Machine-learning estimates, not calculations

| crystal | theory | remark | result |
|---|---|---|---|
| orthorhombic BaMgF4(010) deposited on orthorhombic YScO3(001) | ML-r²SCAN+rVV10 | - | work of interfacial separation 1.16 J m-2 |
| Fm-3m ThSe(100) on Pm-3m CsHgF3(100) | ML-r²SCAN+rVV10 | this method failed a lab check: work of separation | work of interfacial separation 4.17 J m-2 |
| orthorhombic Y3Ge4(001) deposited on rhombohedral RbHoS2(0001) | ML-r²SCAN+rVV10 | this method failed a lab check: work of separation | work of interfacial separation 0.29 J m-2 |
| P63/mmc Tc(0001) on Pm-3m BaZrO3(100) | ML-r²SCAN+rVV10 | this method failed a lab check: work of separation | work of interfacial separation 1.47 J m-2 |
| P63/mmc Dy(0001) on Pa-3 PtAs2(100) | ML-r²SCAN+rVV10 | this method failed a lab check: work of separation | work of interfacial separation 3.28 J m-2 |
| orthorhombic SnS(100) deposited on rhombohedral TeO3(01-12) | ML-r²SCAN+rVV10 | - | work of interfacial separation 1.72 J m-2 |
| cubic LaMg(100) deposited on tetragonal MgH2(100) | ML-r²SCAN+rVV10 | this method failed a lab check: work of separation | work of interfacial separation 1.21 J m-2 |
| hexagonal Tm(0001) deposited on cubic LaB6(111) | ML-r²SCAN+rVV10 | - | work of interfacial separation 2.86 J m-2 |
| Ta(110)–pseudobrookite-type Ta3N5(110) interface | ML-r²SCAN+rVV10 | this method failed its lab check | work of separation (WoS) 3.1 J m-2 |
| rhombohedral PdCoO2(01-15) deposited on trigonal Ag2F(10-10) | ML-r²SCAN+rVV10 | - | work of interfacial separation 1.65 J m-2 |
| tetragonal Mo2N(001) deposited on cubic ZnSe2(100) | ML-r²SCAN+rVV10 | this method failed a lab check: work of separation | work of interfacial separation 2.86 J m-2 |
| cubic YH2(110) deposited on cubic Ag(111) | ML-r²SCAN+rVV10 | - | work of interfacial separation 1.66 J m-2 |
| Fm-3m Cu(111) on Pm-3n Nb3Ge(100) | ML-r²SCAN+rVV10 | - | work of interfacial separation 3.3 J m-2 |
| cubic V3Sb(111) deposited on hexagonal Zr3Al3C5(0001) | ML-r²SCAN+rVV10 | - | work of interfacial separation 3.39 J m-2 |
| Pmmn RuB2(001) on I4/mmm TiH2(101) | ML-r²SCAN+rVV10 | - | work of interfacial separation 3.02 J m-2 |
| rhombohedral RbLaSe2(10-14) deposited on hexagonal MoTe2(0001) | ML-r²SCAN+rVV10 | - | work of interfacial separation 0.33 J m-2 |